formula; symmetry; system; functional; remark; result
amorphous HfO2/BaTa interface; -; -; ML-DFT (r2SCAN); a learned potential made the glass; work of separation with slabs frozen at the interface geometry 2.3 J/m^2
Al(110)–ZrS3 monolayer interface; -; -; ML-r2SCAN+rVV10; -; unrelaxed interfacial cleavage energy 1.4 J/m^2
interface between TiTe and Ge(110); -; -; ML-r2SCAN with HSE06 band edges; this method failed a lab check; n-type Schottky barrier 0.5 eV
Mg(H2SO4)2(HSO4)2; #14; -; ML-r2SCAN+rVV10; -; CBM effective mass 0.6 m0
Sc3Al10; P63/mmc; Al migration by the interstitial mechanism, path: the easiest; ML-r2SCAN on a learned potential's paths; -; E_mig 0.5 eV
interface between LuSi and ZnS(110); -; -; ML-DFT (r2SCAN); -; specific interface energy γ_i -1.2 J/m^2
Al0.125Ga0.875Sb/In0.25Ga0.75As0.8125Sb0.1875 on In0.0625Al0.9375Sb(001); -; -; ML-HSE06 with spin–orbit coupling; this method failed a lab check; CBO (In0.25Ga0.75As0.8125Sb0.1875 − Al0.125Ga0.875Sb) -0.8 eV
Mn2CoPd; #123; -; ML-DFT (r2SCAN); -; formation energy -0.3 eV per atom